CaTa$_{2}$O$_{4}$ [Pbcn] / ML-DFT-HSE06 / predicted electronic band gap 2.33 eV
Ca$_{3}$AlN$_{3}$(001) surface [P2$_{1}$/c], from the bulk band edges / ML-DFT-r2SCAN / ionization potential 2.70 eV
HfZr$_{6}$Al$_{16}$Si [R3m] / ML-r2SCAN, quasi-harmonic to first order / r²SCAN orientation-averaged coefficient of linear thermal expansion at 300 K 9.7 ×10⁻⁶ K⁻¹
amorphous aluminum hafnium tantalum oxide (Hf/(Al+Hf+Ta) = 0.33, Ta/(Al+Hf+Ta) = 0.23) / ML-r2SCAN+rVV10 (remark: a learned potential made the glass) / formation energy relative to the pure elements -3.34 eV atom⁻¹
Ca2RhTaO6 [I4/m], Rh on Ta's site / ML-DFT-HSE06 (remark: further charges may be stable) / (0/-) level relative to the valence band maximum 0.69 eV
Al$_{2}$O$_{3}$(0001) [R$\bar{3}$c] covered by NaCl(100) [Fm$\bar{3}$m], lattice match 2 / ML-r2SCAN+rVV10 with HSE06 band edges / valence band step from Al$_{2}$O$_{3}$ to NaCl -0.31 eV
TeSe2 [R-3m], Ga on Te's site / ML-r2SCAN+rVV10 with HSE06 band edges (remark: further charges may be stable) / (0/-) level relative to the valence band maximum 0.00 eV
β-(Al$_{x}$Ga$_{1-x}$)$_{2}$O$_{3}$ (x = 0.375)/β-AlGaO$_{3}$ heterojunction, coherently strained to ($\bar{2}$01)-oriented β-In$_{0.25}$Ga$_{1.75}$O$_{3}$ / an ML model of a dielectric-dependent hybrid + spin-orbit coupling (remark: this method failed a lab check) / conduction band step from β-Al$_{0.75}$Ga$_{1.25}$O$_{3}$ to β-AlGaO$_{3}$ 0.25 eV